Estimates, from a fitted model

Columns: ML-estimated high-frequency dielectric constant; ML-estimated band gap [electron volts]; ML-estimated thermal conductivity [W/(m K)]; ML-estimated atomic volume [Å³]; ML-estimated Debye temperature [kelvins]
Li₂.₇₆K₀.₂₄Sb | 6.8 1.6 3.03 20.9 333
CaNdAsSe (P4/nmm) | 8 1.6 2.56 26.7 295
Ag₃VO₃Se | 6.1 1.5 0.64 17.20 192
Si₀.₀₅Ge₀.₉₅C (F4̄3m) | 7.3 2.4 200 11.98 741
CrGe₂ | 31 0.36 3.87 14.39 467
indium monofluoride (Fm3̄m) | 6.2 2.0 2.95 20.1 182
erbium niobate | 4.6 5.0 2.92 12.15 432
Cs₀.₁K₀.₉I | 2.7 5.8 1.55 45.4 124